Properties predicted by machine learning for known or invented materials:

TcHgTl2Br6 (space group No. 146) by ML-r²SCAN+rVV10 => effective hole mass 1.74 m_0